Estimates for ideal, clean interfaces

When LaMg₃(111) covered by Ta₂GaC(0001) is calculated with surrogate r2SCAN+rVV10, the separation work is 3.2 J m⁻².
We ran surrogate r2SCAN+rVV10 on NaMgF₃(010) covered by FeCo(110) (remark: this method failed a lab check: work of separation) and found that its separation work is 0.7 J m⁻².
We ran surrogate r2SCAN+rVV10 on Y₂SiO₅(101̄) covered by BaH₂(001) and found that its separation work is 1 J m⁻².
We ran surrogate r2SCAN+rVV10 on SrTiO₃(100) covered by ZrC(100) (remark: this method failed a lab check: work of separation) and found that its separation work is 1.6 J m⁻².
When TlInS₂(0001) covered by CoGe(100) is calculated with surrogate r2SCAN+rVV10 (remark: this method failed a lab check: work of separation), the separation work is 0.8 J m⁻².
When CaSe(100) covered by CoGa(110) is calculated with surrogate r2SCAN+rVV10 (remark: this method failed a lab check: work of separation), the separation work is 0.8 J m⁻².
We ran surrogate r2SCAN+rVV10 on HoHg(100) covered by TaRu(101) and found that its separation work is 3.2 J m⁻².
We ran surrogate r2SCAN+rVV10 on Ag(001) on TiAl-ended Ti3AlN(111) (antiperovskite structure) (remark: this method has passed no lab check, and failed one on pairs that react) and found that its ideal work of separation (W_sep) is 2.8 J m⁻².
We ran surrogate r2SCAN+rVV10 on Pm-3m NbO(100) on I4/mmm Ba4Sb2O(001) (remark: this method failed a lab check: work of separation) and found that its separation work is 0.9 J m⁻².
We ran surrogate r2SCAN+rVV10 on PdSi(101) covered by ZrTe₂(0001) and found that its separation work is 0.8 J m⁻².
When trigonal SiO₂(101̄1) covered by FeP₂(010) is calculated with surrogate r2SCAN+rVV10, the separation work is 1.7 J m⁻².
When P63/mmc Ti2InN(10-10) on P63/mmc NbSe2(0001) is calculated with surrogate r2SCAN+rVV10, the separation work is 1.4 J m⁻².
When Pt₂Si(112) covered by Ti(0001) is calculated with surrogate r2SCAN+rVV10, the separation work is 4.6 J m⁻².
We ran surrogate r2SCAN+rVV10 on Te₃SeO₈(001) covered by SrPd₅(112̄1) (remark: this method failed a lab check: work of separation) and found that its separation work is 0.9 J m⁻².
When V(100) covered by ZrSi(010) is calculated with surrogate r2SCAN+rVV10, the separation work is 3.7 J m⁻².
When P63/mmc Be(0001) on P63/mmc Ru2B3(10-10) is calculated with surrogate r2SCAN+rVV10, the separation work is 4.3 J m⁻².